Estimated by a model fitted to DFT

ML-predicted HSE06 run on zinc-blende GaSb (F-43m), Cl on Sb's site next to interstitial N (remark: shallow levels aren't counted) finished: depth of the +1/-1 level below the CBM = 0.11 eV
ML-estimated HSE06 run on rock-salt MgO, I_O-N_O pair (remark: shallow levels aren't counted) finished: ε(+2/+1) measured down from the conduction band edge = 5.17 eV
ML-estimated HSE06 run on zinc-blende SiGe (F-43m), Li on the Ge site paired with an O atom at an interstitial site, an ordered alloy (remark: shallow levels aren't counted) finished: depth of the -1/-2 level below the CBM = 0.02 eV
ML-HSE06 run on polar orthorhombic HfO2, Lu_Hf-Nb_Hf pair (remark: shallow levels aren't counted) finished: +1/0 thermodynamic level below the CBM = 5.65 eV
ML-HSE06 run on α-Al2O3, interstitial N paired with the Li-on-Al substitution at nearest-neighbour distance (remark: shallow levels aren't counted) finished: distance of the +1/0 level below the conduction band = 6.72 eV
surrogate HSE06 run on anatase TiO2 (I41/amd), single Co interstitial and interstitial C side by side (remark: shallow levels aren't counted) finished: ε(+1/0) measured down from the conduction band edge = 0.18 eV
ML-estimated HSE06 run on h-BN (P63/mmc), Cr_i interstitial beside a lanthanum atom occupying a boron site (remark: shallow levels aren't counted) finished: E_C − ε(+2/+1) = 3.72 eV
ML-predicted HSE06 run on 4H-SiC, complex of B at a Si site and Y on the Si site (remark: shallow levels aren't counted) finished: -1/-2 thermodynamic level below the CBM = 1.46 eV